Approximate values from a learned model for materials that may not exist (not simulated directly)

ML-r2SCAN gives tetragonal IrPO₄ [I4₁md] a vibrational free energy (600 K) of 9 meV/atom.

ML-r2SCAN gives rhombohedral RbAlO₂ [R3̄c] a vibrational free energy (600 K) of -68 meV/atom.

ML-r2SCAN gives monoclinic Eu(HF)(BF₄)₂F [P2₁/m] a vibrational free energy (600 K) of -27 meV/atom.

ML-r2SCAN gives trigonal Gd₅As₂PS [P3̄m1] a vibrational free energy (600 K) of -180 meV/atom.